Estimates, from a fitted model

Columns: ML-estimated ion-clamped dielectric constant; ML-estimated tensile modulus [GPa]
Si$_3$Gd$_4$O$_{12}$ (I-43d) 3.45, 167
Mg$_{0.8}$Co$_{0.2}$O 3.30, 270
PSb 23.7, 69
Eu2Cu4Ge3S10 6.6, 68
Mg$_{0.01}$Cd$_{2.99}$P$_2$ 13.7, 62
SrMg$_2$Si$_2$AgP$_5$ 8.8, 93
CaBa$_3$P$_2$O$_9$ 3.12, 112
Ca3Ti2O7 4.73, 211